## AgZn2AlTe4 (space group I-42m, #121), Fe_Zn center
ML-DFT-HSE06 results
remark: further charges may be stable
transition level below conduction band (0/-1): 0.50 eV

## Nb2As2O9 (space group P2_1/c, #14), Ti_Nb center
ML-DFT-HSE06 results
remark: further charges may be stable
transition level below conduction band (0/-1): 3.06 eV

## LiCa10Ta2Ge4N15 (space group R-3m, #166), N_i center
ML-r²SCAN with HSE06 band edges results
remark: further charges may be stable
transition level below conduction band (0/-1): 1.02 eV

## WO(P2O7) (space group C2/m, #12), Nb_W center
ML-r²SCAN+rVV10 with HSE06 band edges results
remark: further charges may be stable
transition level below conduction band (0/-1): 2.34 eV

## AsRuSe (space group P2_1/c, #14), Br_Se center
ML-r²SCAN with HSE06 band edges results
remark: further charges may be stable
transition level below conduction band (0/-1): 0.24 eV

## LiFeSeS (space group I2_12_12_1, #24), V_S center
ML-DD-RSH-CAM results
remark: further charges may be stable
transition level below conduction band (0/-1): 0.50 eV

## ordered MgSnSb0.75P7.25 (space group Fmm2, #42), C_Sn center
ML-r²SCAN+rVV10 with HSE06 band edges results
remark: further charges may be stable
transition level below conduction band (0/-1): 0.17 eV

## K3BaYZrSb4 (space group P1, #1), V_Y center
ML-r²SCAN+rVV10 with HSE06 band edges results
remark: further charges may be stable
transition level below conduction band (0/-1): 0.83 eV

## MgSe (space group F-43m, #216), V_Se center
ML-DD-RSH-CAM results
remark: further charges may be stable
transition level below conduction band (0/-1): 0.20 eV

## MgGaF5 (space group C222_1, #20), S_F center
ML-r²SCAN with HSE06 band edges results
remark: further charges may be stable
transition level below conduction band (0/-1): 3.16 eV

## Al2Mo3O12 (space group Pbcn), Te on O's site
ML-r²SCAN with HSE06 band edges results
remark: further charges may be stable
transition level below conduction band (0/-1): 0.83 eV

## MgPNS2 (space group P-3, #147), P_N center
ML-DFT-HSE06 results
remark: further charges may be stable
transition level below conduction band (0/-1): 0.99 eV

## AgIn5Te8 (space group C2), N on Ag's site
ML-DFT-HSE06 results
remark: further charges may be stable
transition level below conduction band (0/-1): 0.16 eV

## Ca3SnO (space group Pm-3m, #221), Pm_Ca center
ML-DFT-HSE06 results
remark: further charges may be stable; 4f levels left out
transition level below conduction band (0/-1): 0.01 eV

## MgInAsS (space group R3m, #160), Mg_In center
ML-r²SCAN+rVV10 with HSE06 band edges results
remark: further charges may be stable
transition level below conduction band (0/-1): 1.33 eV

## ordered Ti0.3Zr0.7O2 (space group Cmmm, #65), N_O center
ML-r²SCAN with HSE06 band edges results
remark: further charges may be stable
transition level below conduction band (0/-1): 2.72 eV

## Ti3PtO8 (space group I-42m, #121), Al_Ti center
ML-DFT-HSE06 results
remark: further charges may be stable
transition level below conduction band (0/-1): 2.43 eV

## V2O5 (space group Pnma), Co on V's site
ML-DFT-HSE06 results
remark: further charges may be stable
transition level below conduction band (0/-1): 1.48 eV

## BeP2 (space group C2/c, #15), In_P center
ML-r²SCAN with HSE06 band edges results
remark: further charges may be stable
transition level below conduction band (0/-1): 0.59 eV

## Sr2BeSb2 (space group P42/mcm), interstitial Sb
ML-r²SCAN with HSE06 band edges results
remark: further charges may be stable
transition level below conduction band (0/-1): 0.38 eV

## Ag2Ga2Te3S (space group C2), S vacancy
ML-DD-RSH-CAM results
remark: further charges may be stable
transition level below conduction band (0/-1): 0.47 eV

## ZnSe (space group F-43m, #216), Ni_Zn center
ML-DFT-HSE06 results
remark: further charges may be stable
transition level below conduction band (0/-1): 0.58 eV

## PtAl6Ge2O9 (space group Fm-3m, #225), Al_Pt center
ML-DFT-HSE06 results
remark: further charges may be stable
transition level below conduction band (0/-1): 1.15 eV

## Hg2BeTe3 (space group Cmc21), As on Te's site
ML-DFT-HSE06 results
remark: further charges may be stable
transition level below conduction band (0/-1): 1.18 eV

## Ga2S3 (space group Cc, #9), S_Ga center
ML-DD-RSH-CAM results
remark: further charges may be stable
transition level below conduction band (0/-1): 2.08 eV

## In2S3 (space group C2/m, #12), Cl_S center
ML-DFT-HSE06 results
remark: further charges may be stable
transition level below conduction band (0/-1): 0.01 eV

## Rb2Pt(CN)4 (space group Imma, #74), H_i center
ML-DFT-HSE06 results
remark: further charges may be stable
transition level below conduction band (0/-1): 0.55 eV

## BiScS3 (space group P2_1/m, #11), Co_Sc center
ML-DFT-HSE06 results
remark: further charges may be stable
transition level below conduction band (0/-1): 1.25 eV

## AgGaGeS4 (space group I-4, #82), P_S center
ML-DFT-HSE06 results
remark: further charges may be stable
transition level below conduction band (0/-1): 1.67 eV

## Ba3Sn2 (space group P4_32_12, #96), Ti_Sn center
ML-r²SCAN with HSE06 band edges results
remark: further charges may be stable
transition level below conduction band (0/-1): 0.17 eV

## Li2ZnSiS4 (space group Pmn2_1, #31), V_Li center
ML-r²SCAN with HSE06 band edges results
remark: further charges may be stable
transition level below conduction band (0/-1): 3.50 eV

## Cs2Te3 (space group Cmc2_1, #36), Cl_Te center
ML-r²SCAN+rVV10 with HSE06 band edges results
remark: further charges may be stable
transition level below conduction band (0/-1): 0.22 eV